Machine-learning estimates, not calculations

When the complex formed by a N-on-O antisite defect and a Si monovacancy in Si2N2O (disilicon dinitride oxide) [Cmc2_1] is calculated with estimated HSE06 (remark: shallow levels aren't counted), the donor level (0/+1) above E_v is 1.6 eV.
When vacancy-assisted diffusion of substitutional In on C sites in 4H-carborundum (q=+3) is calculated with ML-predicted r²SCAN, the migration barrier is 5.59 eV.
When the complex formed by Ca incorporated on the Si sublattice and a Mn interstitial defect in beta-trisilicon tetranitride is calculated with ML-predicted HSE06, the binding energy of the complex (positive = bound) for (Ca_Si–Mn_i)^-2 formed from Ca_Si^-2 + Mn_i^0 is 0.54 eV.
We ran surrogate HSE06 on the complex formed by a Cl interstitial defect and the N self-interstitial in GaN (gallium mononitride) (remark: shallow levels aren't counted) and found that its double donor level (+1/+2) above E_v is 1.14 eV.
We ran estimated HSE06 on the complex formed by Te incorporated on the O sublattice and Zr incorporated on the Hf sublattice in m-hafnium(IV) oxide and found that its binding energy of the complex (positive = bound) for (Te_O–Zr_Hf)^0 formed from Te_O^0 + Zr_Hf^0 is 0.16 eV.
We ran ML-estimated HSE06 on the complex formed by Ca incorporated on the B sublattice and a B monovacancy in cubic boron monoarsenide [F-43m] (remark: shallow levels aren't counted) and found that its triple acceptor level (-3/-2) below E_c is 0.15 eV.
When the complex formed by Fe incorporated on the Ti sublattice and a H interstitial defect in tetragonal strontium titanium trioxide is calculated with ML-estimated HSE06 (remark: shallow levels aren't counted), the triple donor level (+2/+3) above E_v is 0.39 eV.
When vacancy-assisted diffusion of substitutional Ni on Ge sites in Ge (germanium) (q=0) is calculated with ML-estimated r²SCAN, the migration barrier is 1.13 eV.
When Sr migration by the vacancy mechanism in GaP [F-43m] (zinc-blende, on Ga's site, paired with a vacancy of Ga, charge -4) is calculated with surrogate r²SCAN, the migration barrier is 2.46 eV.
We ran surrogate HSE06 on Pd on C's site next to interstitial Cu in C [Fd-3m] and found that its binding energy of the complex (positive = bound) for (Pd_C–Cu_i)^+1 formed from Pd_C^0 + Cu_i^+1 is 1.39 eV.
When N on O's site next to Te on O's site in wurtzite ZnO [P63mc] is calculated with surrogate HSE06, the binding energy of the complex (positive = bound) for (N_O–Te_O)^+2 formed from N_O^+1 + Te_O^+1 is 1.35 eV.
We ran estimated HSE06 on the complex formed by As incorporated on the In sublattice and O incorporated on the P sublattice in InP (indium monophosphide) and found that its binding energy of the complex (positive = bound) for E_F at midgap is 1 eV.